Q: What does ML-r2SCAN+rVV10 with HSE06 band edges give for monoclinic ScAl3N4 (010) [wurtzite (11-20)]/cubic InP (110)?
A: The valence offset (film less substrate) is -1.5 eV.

Q: What does ML-r2SCAN+rVV10 with HSE06 band edges give for cubic ZnS (110)/tetragonal AgAuF4 (100)?
A: The valence offset (film less substrate) is 0.9 eV.

Task: estimate the ML-r2SCAN+rVV10 with HSE06 band edges result for cubic KTaO3 (110)/cubic La2Hf2O7 (110).
Answer: valence offset (film less substrate) -0.5 eV

Q: What does ML-r2SCAN+rVV10 with HSE06 band edges give for C2/c PrNbO4(22-1) on P63/mmc MoSe2(0001) (remark: 4f levels left out)?
A: The valence offset (film less substrate) is -2.3 eV.

Task: estimate the ML-r2SCAN+rVV10 with HSE06 band edges result for R-3m KNdTe2(10-14) on P4mm BaTiO3(100) (remark: 4f levels left out).
Answer: valence offset (film less substrate) 3.0 eV

Task: estimate the ML-r2SCAN+rVV10 with HSE06 band edges result for corundum-type Mg4Nb2O9 (0001)/rhombohedral MgCN2 (01-12).
Answer: valence offset (film less substrate) -1.0 eV

Task: estimate the ML-r2SCAN+rVV10 with HSE06 band edges result for cubic SrO (100)/hexagonal ZnO (11-20).
Answer: valence offset (film less substrate) -0.1 eV

Q: What does ML-r2SCAN+rVV10 with HSE06 band edges give for SnSe (010) (Cmcm)/tetragonal Tb2O2Te (101) (remark: 4f levels left out)?
A: The valence offset (film less substrate) is 0.1 eV.

Task: estimate the ML-r2SCAN+rVV10 with HSE06 band edges result for sodalite-type Ca4Al6O13 (100)/trigonal Se (10-10).
Answer: valence offset (film less substrate) -1.7 eV

Q: What does ML-r2SCAN+rVV10 with HSE06 band edges give for cubic NaCl (100)/tetragonal InGaSb2 (001) [zincblende (100)]?
A: The valence offset (film less substrate) is -4.0 eV.

Q: What does ML-r2SCAN+rVV10 with HSE06 band edges give for P63/mmc MgMoN2(10-12) on Fm-3m NaH(100)?
A: The valence offset (film less substrate) is 2.6 eV.

Q: What does ML-r2SCAN+rVV10 with HSE06 band edges give for cubic Rb2TeCl6 (110)/rhombohedral InSe (0001), lattice match 2?
A: The valence offset (film less substrate) is -1.3 eV.

Q: What does ML-r2SCAN+rVV10 with HSE06 band edges give for cubic ZrO2 (111)/rhombohedral AgScO2 (01-12)?
A: The valence offset (film less substrate) is -1.1 eV.

Task: estimate the ML-r2SCAN+rVV10 with HSE06 band edges result for Pnma Ca3AsN(110) on F-43m InP(111)B, fit 2.
Answer: valence offset (film less substrate) 0.6 eV

Q: What does ML-r2SCAN+rVV10 with HSE06 band edges give for P-43m Cu3VS4(110) on Pm-3m CsBr(110)?
A: The valence offset (film less substrate) is 1.9 eV.

Task: estimate the ML-r2SCAN+rVV10 with HSE06 band edges result for orthorhombic AlInN2 (100) [wurtzite (11-20)]/cubic Rb2SnCl6 (100).
Answer: valence offset (film less substrate) 2.5 eV

Q: What does ML-r2SCAN+rVV10 with HSE06 band edges give for hexagonal ZnO (0001)A/sulvanite-type Cu3VSe4 (110)?
A: The valence offset (film less substrate) is -1.2 eV.

Q: What does ML-r2SCAN+rVV10 with HSE06 band edges give for half-Heusler NdPdBi (110)/TiSi2-type RuAl2 (111) (remark: 4f levels left out)?
A: The valence offset (film less substrate) is -0.2 eV.

Task: estimate the ML-r2SCAN+rVV10 with HSE06 band edges result for cubic SrTe (100)/orthorhombic SrSi6N8 (100).
Answer: valence offset (film less substrate) 1.4 eV

Q: What does ML-r2SCAN+rVV10 with HSE06 band edges give for tetragonal AlInP2 (100) [zincblende (110)]/orthorhombic antiperovskite Sr3SiO (001), lattice match 2?
A: The valence offset (film less substrate) is -1.2 eV.

Task: estimate the ML-r2SCAN+rVV10 with HSE06 band edges result for cubic GaP (110)/orthorhombic Sr2Ta2O7 (010).
Answer: valence offset (film less substrate) 3.5 eV

Task: estimate the ML-r2SCAN+rVV10 with HSE06 band edges result for cubic ZrOS (100)/tetragonal ZnGa2Se4 (001), lattice match 2.
Answer: valence offset (film less substrate) -1.0 eV

Q: What does ML-r2SCAN+rVV10 with HSE06 band edges give for trigonal Er2O2Se (01-11)/orthorhombic RbO (001) (remark: 4f levels left out)?
A: The valence offset (film less substrate) is -2.1 eV.

Q: What does ML-r2SCAN+rVV10 with HSE06 band edges give for β-BaO2H2 (001)/fluorite CaF2 (111)?
A: The valence offset (film less substrate) is 3.2 eV.